Estimated by a model fitted to DFT

Within ML-predicted HSE06, Cl on O's site next to Se on O's site in β-Ga2O3 is found to have a binding energy (positive if they attract) (Cl_O(+1) + Se_O(0) → Cl_O–Se_O(+1)) of 0.04 eV. Within estimated HSE06, Li substituting for Hf next to an extra, interstitial Fe atom in HfO2 (space group Pca21) (remark: shallow levels aren't counted) is found to have a position of the 0/-1 level above the VBM of 2.77 eV.